Estimates, from a fitted model

For each compound: ML-estimated volume per atom V₀ [Å³]; ML-estimated formation enthalpy [eV atom⁻¹]
BrH₂HoO₂: 12.8, -2.22
F₁₀ORe₂Tl₃: 17.2, -2.11
AlClK₆Te₄: 37, -1.34
AlCeSi2: 21, -0.59
Cl₂Ni₅O₁₂Se₄: 13.8, -1.09
F₄Nb₃Pd₄: 13.9, -1.50
(PF4)2IrCl6: 19.7, -1.69
Co₃Ga₂Te₂: 17.6, -0.29
Be2AuO3F: 11.3, -2.03
SnH9C4Br3: 14.6, -0.20
Al₅FeN₆OTl₂: 12.8, -1.19
Ba₆BrClH₄O: 27, -1.44
CoH₆C₂SOCl: 11.5, -0.39
In2TeS4: 26, -0.51
CsSbS16F6: 24, -0.69
YbMgN: 16.1, -1.09
Ce₂Mn₂O₇Yb: 12.9, -3.18
F₁₂Sc₂Zn: 13.8, -2.97
B₂O₆SrZn₂: 12.0, -2.53
GdNiTl: 21, -0.42
LiAg₂BH₆C₄Cl₄: 14.7, -0.42
Bi₂HfNi₅O₁₀ (Pnma, orthorhombic): 11.6, -1.65
Li₂CuS₁.₄Se₀.₆: 16.4, -0.97
Ba₃Gd₄O₉: 17.4, -3.46